NiIn2(NH3)2(CN)4 (C2/c) was studied in ML-r2SCAN+rVV10, where its vibrational free energy F_vib at T = 600 K equals 64 meV atom⁻¹.
Within ML-r2SCAN, ordered Sr0.5Ca0.5O2 (P2/c) is found to have a vibrational free energy F_vib at T = 600 K of -72 meV atom⁻¹.
RbSbS2 (C2/c) was studied in ML-r2SCAN+rVV10, where its vibrational free energy F_vib at T = 600 K equals -198 meV atom⁻¹.
Within ML-r2SCAN+U, Na2Al3Bi3Sb2O20 (Cm) is found to have a vibrational free energy F_vib at T = 600 K of -38 meV atom⁻¹.
Within ML-r2SCAN, Li2B10H10 (P6422) is found to have a vibrational free energy F_vib at T = 600 K of 126 meV atom⁻¹.
Within ML-r2SCAN+rVV10, HfBi2As2PdO14 (C2/m) is found to have a vibrational free energy F_vib at T = 600 K of -36 meV atom⁻¹.
Within ML-r2SCAN, TlIn(BO3)2 (P21/c) is found to have a vibrational free energy F_vib at T = 600 K of -6 meV atom⁻¹.
SrZn(SeO4)2 (R-3) was studied in ML-r2SCAN, where its vibrational free energy F_vib at T = 600 K equals -61 meV atom⁻¹.
Within ML-r2SCAN, Y5Cu (P4/mmm) is found to have a vibrational free energy F_vib at T = 600 K of -219 meV atom⁻¹.
Within ML-r2SCAN, HoAlO3 perovskite is found to have a vibrational free energy F_vib at T = 600 K of -23 meV atom⁻¹.
Rb2Ba3Ge2S8 (P-1) was studied in ML-r2SCAN+rVV10, where its vibrational free energy F_vib at T = 600 K equals -178 meV atom⁻¹.
Pt2Ga3 (P-3m1) was studied in ML-r2SCAN, where its vibrational free energy F_vib at T = 600 K equals -196 meV atom⁻¹.